# Values estimated by a neural network

We ran ML-rev-vdW-DF2 on the (0001) surface of NbAg2SeS2 (P63/mmc) and found that its surface energy is 0.45 J/m2. We ran ML-DFT-r2SCAN on the (1-10) surface of Zn16Sn15SiAs8P24 (P1, no. 1) and found that its surface energy is 0.81 J/m2. When the (10-13) surface of Ru2B3 (P6_3/mmc, no. 194) is calculated with ML-DFT-r2SCAN, the surface energy is 3.00 J/m2. We ran ML-DFT-r2SCAN on the (10-10) surface of Ni3Pd14Ru7 (P-31c) and found that its surface energy is 1.88 J/m2. When the (301) surface of Sb2SeS2 (Pnma, no. 62) is calculated with ML-r2SCAN+rVV10, the surface energy is 0.25 J/m2. When the (001) surface of MgHf3C2N2 (P-4m2) is calculated with ML-DFT-r2SCAN, the surface energy is 1.51 J/m2. We ran ML-DFT-r2SCAN on the (110) surface of Ce2MgZr5N10 (Cm, no. 8) and found that its surface energy is 1.55 J/m2. We ran ML-DFT-r2SCAN on the (001) surface of Nb8O3N (P2/m) and found that its surface energy is 1.83 J/m2. When the (0001) surface of Hf2In2N (P6_3/mmc, no. 194) is calculated with ML-DFT-r2SCAN, the surface energy is 0.81 J/m2. We ran ML-DFT-r2SCAN on the (116) surface of La32ZnIn3Sn8 (I4mm, no. 107) and found that its surface energy is 0.84 J/m2. When the (100) surface of Ti4N5 (I4/m, no. 87) is calculated with ML-DFT-r2SCAN, the surface energy is 1.50 J/m2. When the (110) surface of VWNi2B2 (Pmn21) is calculated with ML-DFT-r2SCAN, the surface energy is 3.29 J/m2. We ran ML-r2SCAN+rVV10 on the (100) surface of Cd3Sc2Te6 (C2) and found that its surface energy is 0.43 J/m2. When the (001) surface of ZnWO4 (Pnma) is calculated with ML-DFT-r2SCAN, the surface energy is 0.36 J/m2. When the (101) surface of TiPtSb (Pnma, no. 62) is calculated with ML-DFT-PBEsol, the surface energy is 1.03 J/m2. We ran ML-DFT-r2SCAN on the (111) surface of Al4SnS7 (Pmn2_1, no. 31) and found that its surface energy is 0.46 J/m2.